Estimates, from a fitted model

For each compound: ML-estimated v_L [m/s]; ML-estimated rigidity modulus [gigapascals]; ML-estimated highest Raman-active frequency [cm⁻¹]; ML-estimated total thermal conductivity [W/(m K)]
GeC1.017P0.0105As0.0045 = 8000 160 805 215
Ba2EuSb2 = 3100 18 124 1.30
InSiSb3 = 3400 20 355 2.16
Nb2CoC (P63/mmc) = 6330 90 632 21.0
Pb0.36Sn0.3Se0.7Te0.64 = 2600 15 207 0.64
SrMn0.98Cu0.02Sb2 = 3800 28 192 8.1
Cu2.93Ag0.07SbSe4 = 3900 22 219 2.33
Zr2CoGe2 = 5836 90 303 9.6